Machine-learning estimates for known or invented materials (not calculations)

## Ir9OsPtO19 (P21)
ML-r²SCAN results
bare plasma frequency ωpl: 1.81 eV

## Ba2Nb2O7 (Cmcm)
ML-HSE06 results
estimated band-gap energy: 3.89 eV

## junction between NaNbO3 and BiAlxY1−xO3 (x = 0.5), coherently strained to (001)-oriented K0.5Ag0.5TaO3
an ML model of a dielectric-dependent hybrid + spin-orbit coupling results
remark: this method failed a lab check
VBO (NaNbO3 − BiAl0.5Y0.5O3): -0.47 eV

## non-crystalline Ti–Sb–Se (35 at.% Ti, 22 at.% Sb and 43 at.% Se)
ML-r²SCAN+rVV10 results
remark: a learned potential made the glass
ρ: 5.09 g cm⁻³

## amorphous HfO2/Y3Co interface
ML-r²SCAN results
remark: a learned potential made the glass
unrelaxed Wad: 3.59 J/m^2

## non-crystalline PbBiWOx (Pb:Bi:W = 64:25:11)
ML-r²SCAN+rVV10 results
remark: a learned potential made the glass
energy of formation ΔEf: -1.45 eV atom⁻¹

## TiSiAs (P4/nmm)
ML-r²SCAN, quasi-harmonic to first order results
r²SCAN orientation-averaged coefficient of linear thermal expansion at 300 K: 10.3 ppm/°C

## orthorhombic holmium ferrite, (121) face
ML-RPBE results
ΔE_OH* (RPBE): 0.49 eV